Estimated by a model fitted to DFT

## monoclinic gallium sesquioxide, Ca-for-Ga substitution next to the Ni interstitial
ML-HSE06 results
pairing energy (Fermi level at the conduction band minimum, energy cost of separating the pair): 0.31 eV

## 2H-tungsten(IV) selenide, Mo-for-W substitution next to a Sn-for-W substitution
ML-estimated HSE06 results
pairing energy (neutral pair from neutral constituents, energy cost of separating the pair): -0.17 eV